| formula | space group | theory | resistivity at 300 K [μΩ cm] |
|---|---|---|---|
| Zr2AlN | P63/mmc | ML-r2SCAN | 24.1 |
| rhombohedral O8Sc5Ti | R-3m | ML-r2SCAN | 73 |
| orthorhombic Al3In3SiTi | Cmc2_1 | ML-r2SCAN | 31.6 |
| hexagonal B6V2Zr | P6/mmm | ML-r2SCAN | 12.5 |